Approximate values from a learned model for possibly hypothetical materials (not calculations)

C10H11ClO2 [P-4] / ML-r²SCAN+rVV10 / effective mass of holes 10 m0
trigonal Br₂CaO₆ [#143] / ML-DFT (r2SCAN) / effective mass of holes 7 m0
TlCu2RuBr8 [P-1] / ML-r²SCAN+rVV10 / effective mass of holes 3 m0
Mn7FeO10Br3 [Fm-3m] / ML-r²SCAN+U / effective mass of holes 3.0 m0
rhombohedral Na₃Sc₃Te₈Zr [#166] / ML-r²SCAN+rVV10 / effective mass of holes 0.4 m0
MgIn2Te2S2 [C2] / ML-r²SCAN+rVV10 / effective mass of holes 0.7 m0
monoclinic AlBeHO₅Si [#12] / ML-DFT (r2SCAN) / effective mass of holes 2.8 m0
trigonal CsI₆RbTh [#163] / ML-r²SCAN+rVV10 / effective mass of holes 9 m0
cubic MnRbTeTl [#216] / ML-r²SCAN+rVV10 / effective mass of holes 0.8 m0
monoclinic Cd₅CuI₁₂ [#12] / ML-r²SCAN+rVV10 / effective mass of holes 2.3 m0
Rb3BeAlSi2O8 [P21212] / ML-DFT (r2SCAN) / effective mass of holes 7 m0
KCuAuBr6 [P1] / ML-r²SCAN+rVV10 / effective mass of holes 6 m0